Learned estimates of DFT results for materials that may not exist (not first-principles results).

We ran ML-DFT-HSE06 on a (10-11)-oriented surface of hexagonal Al1 Cl3 O9 in No. 173 (from the bulk band edges) and found that its valence band maximum below the vacuum level is 9.74 eV.
We ran ML-DFT-HSE06 on the (10-11) surface of CoCl2 in P-3m1 (from the bulk band edges) and found that its valence band maximum below the vacuum level is 8.37 eV.
We ran ML-DFT-r2SCAN on a (10-1)-oriented surface of monoclinic Ba1 F7 Ta1 in No. 11 (from the bulk band edges) and found that its valence band maximum below the vacuum level is 9.81 eV.
We ran ML-DFT-r2SCAN on a (100)-oriented surface of monoclinic Cu2 S3 Th1 in No. 12 (from the bulk band edges) and found that its valence band maximum below the vacuum level is 5.29 eV.
We ran ML-r²SCAN+U on a (1-10)-oriented surface of triclinic Ba3 O8 Ti3 in No. 2 (from the bulk band edges) and found that its valence band maximum below the vacuum level is 2.61 eV.
When a (01-1)-oriented surface of triclinic F6 Ru1 Sr1 in No. 2 (from the bulk band edges) is calculated with ML-DFT-r2SCAN, the valence band maximum below the vacuum level is 6.98 eV.
We ran ML-DFT-HSE06 on the (010) surface of CaZr2O5 in P-1 (from the bulk band edges) and found that its valence band maximum below the vacuum level is 7.00 eV.
We ran ML-r²SCAN+rVV10 on a (010)-oriented surface of triclinic Ag1 P2 Se6 V1 in No. 1 (from the bulk band edges) and found that its valence band maximum below the vacuum level is 5.59 eV.
We ran ML-DFT-HSE06 on a (101)-oriented surface of tetragonal Al3 Fe2 Ga1 N6 in No. 122 (from the bulk band edges) and found that its valence band maximum below the vacuum level is 6.27 eV.
We ran ML-DFT-HSE06 on a (100)-oriented surface of triclinic O10 Sn5 V2 in No. 2 (from the bulk band edges) and found that its valence band maximum below the vacuum level is 5.50 eV.
We ran ML-DFT-r2SCAN on a (110)-oriented surface of tetragonal Mg1 N2 Sr2 in No. 139 (from the bulk band edges) and found that its valence band maximum below the vacuum level is 3.00 eV.
We ran ML-r²SCAN+U on the (110) surface of NiMnTeO6 in P42nm (from the bulk band edges) and found that its valence band maximum below the vacuum level is 7.57 eV.
When a (110)-oriented surface of monoclinic holmium tantalate (HoTaO4) in No. 8 (from the bulk band edges) is calculated with ML-DFT-HSE06 (remark: 4f levels left out), the valence band maximum below the vacuum level is 6.81 eV.
We ran ML-DFT-r2SCAN on a (10-1)-oriented surface of monoclinic C9H5BrO2 in No. 4 (from the bulk band edges) and found that its valence band maximum below the vacuum level is 5.75 eV.
When a (100)-oriented surface of tetragonal zinc nitride fluoride (Zn2NF) in No. 141 (from the bulk band edges) is calculated with ML-DFT-HSE06, the valence band maximum below the vacuum level is 5.39 eV.
We ran ML-DFT-HSE06 on a (100)-oriented surface of monoclinic C10H9NO3S in No. 5 (from the bulk band edges) and found that its valence band maximum below the vacuum level is 5.92 eV.
We ran ML-DFT-HSE06 on a (11-20)-oriented surface of trigonal As1 B1 Cu2 O4 in No. 164 (from the bulk band edges) and found that its valence band maximum below the vacuum level is 5.45 eV.
We ran ML-r²SCAN+rVV10 on a (0001)-oriented surface of trigonal Ca1 Cd2 Sb2 in No. 164 (from the bulk band edges) and found that its valence band maximum below the vacuum level is 4.15 eV.
We ran ML-DFT-HSE06 on a (100)-oriented surface of tetragonal rubidium tellurate (Rb2TeO4) in No. 87 (from the bulk band edges) and found that its valence band maximum below the vacuum level is 7.19 eV.
When a (001)-oriented surface of monoclinic barium indate (Ba2In2O5) in No. 14 (from the bulk band edges) is calculated with ML-DFT-HSE06, the valence band maximum below the vacuum level is 5.51 eV.
When a (10-1)-oriented surface of monoclinic Cl9 In2 Nb3 in No. 11 (from the bulk band edges) is calculated with ML-DFT-HSE06, the valence band maximum below the vacuum level is 5.01 eV.
We ran ML-DFT-HSE06 on a (210)-oriented surface of pyrochlore terbium stannate (from the bulk band edges) (remark: 4f levels left out) and found that its valence band maximum below the vacuum level is 6.87 eV.
When a (10-11)-oriented surface of rhombohedral Ga3 O6 Y1 in No. 148 (from the bulk band edges) is calculated with ML-DFT-HSE06, the valence band maximum below the vacuum level is 7.89 eV.
When the (111) surface of RhF4 in C2/c (from the bulk band edges) is calculated with ML-r²SCAN+U+rVV10, the valence band maximum below the vacuum level is 8.79 eV.
When a (1-12)-oriented surface of triclinic As2 Ba1 F12 in No. 2 (from the bulk band edges) is calculated with ML-DFT-HSE06, the valence band maximum below the vacuum level is 11.71 eV.
When a (10-1)-oriented surface of monoclinic La2 Mg1 O6 V1 in No. 14 (from the bulk band edges) is calculated with ML-r²SCAN+U, the valence band maximum below the vacuum level is 4.67 eV.
We ran ML-DFT-HSE06 on a (110)-oriented surface of monoclinic aluminum chloride (AlCl3) in No. 12 (from the bulk band edges) and found that its valence band maximum below the vacuum level is 9.86 eV.
We ran ML-r²SCAN+rVV10 on a (111)-oriented surface of monoclinic Mg13 S8 Se8 Zn3 in No. 9 (from the bulk band edges) and found that its valence band maximum below the vacuum level is 6.33 eV.
We ran ML-DFT-r2SCAN on the (001) surface of KNaNdTaO5 in P4/nmm (from the bulk band edges) (remark: 4f levels left out) and found that its valence band maximum below the vacuum level is 4.27 eV.
When a (011)-oriented surface of triclinic C12H18N2Zn in No. 2 (from the bulk band edges) is calculated with ML-DFT-HSE06, the valence band maximum below the vacuum level is 5.41 eV.
We ran ML-DFT-r2SCAN on a (001)-oriented surface of tetragonal Pd4 Sb2 Sn2 Zr3 in No. 121 (from the bulk band edges) and found that its valence band maximum below the vacuum level is 4.42 eV.
When a (100)-oriented surface of orthorhombic Ag2 Ge1 Hg1 S4 in No. 33 (from the bulk band edges) is calculated with ML-DFT-HSE06, the valence band maximum below the vacuum level is 6.35 eV.